Estimates, from a fitted model

For each compound: ML-estimated enthalpy of formation [eV/atom]; ML-estimated elastic modulus [gigapascals]; ML-estimated indentation hardness [GPa]; ML-estimated Debye temperature θ_D [kelvin]
Tl2TeO4, -1.06 36 1.94 174
HfCo2C, -0.49 270 11.3 428
rubidium tetrachloroplatinate, -1.58 18 0.72 148
K3HSeO5, -1.60 32 1.23 275
CeLu2, -0.09 50 0.74 149
Nb2Ge, -0.47 260 9.9 424
europium disilicate, -3.37 150 9.2 429
NaAlS, -0.97 52 1.71 358
MnFe2Ge2, -0.13 160 5.9 368
Y4NiAu, -0.49 63 2.88 212
Y5Te3, -1.23 80 2.96 220
bismuth arsenide, -0.04 57 0.53 173
Ga2PtBr8, -0.83 17 1.03 128
C2NS2F3 (P212121), -0.54 10 1.05 180
Ca9Ga18Sn, -0.43 90 3.67 329
KSc(MoO4)2, -2.48 46 3.51 295
HgCCl5, -0.42 11 0.58 123
PtSe, -0.32 72 2.65 192
Na3Si, -0.06 22 1.22 281
Li3FeF6, -2.95 80 2.83 500
LiLaBF7, -3.71 57 2.88 343
Sn2WO6, -1.91 110 5.3 345
RbBe2As3O10, -1.98 90 5.6 411
Cu2.8Pb0.2Pt0.02O, -0.40 58 2.99 226